Estimates, from a fitted model

Table. ML-estimated volume per atom [Å³].
YLiGa4Se8 is 24
Rb2LiYCl6 is 28
LaGa3B4O12 is 9.9
AgTe6H6ClO4 (Cmcm, No. 63) is 18.0
La3FeNi2 is 23
K8SC2N2O3 is 22
LiTlIn2Te3Se2 is 31
Zn3Fe2S6O18 is 12.7
Ba11Ag3O8 is 27
Ba2Cl6Mg is 27
V2H4N8O is 10.7
AlC2H6SeBr3 is 17.3
BaY2W4O16 is 13.9
LiTiAsO5 is 11.6
Ca3TiCo2Si2P6Se20 is 24
CrH4TlV4O10 is 10.1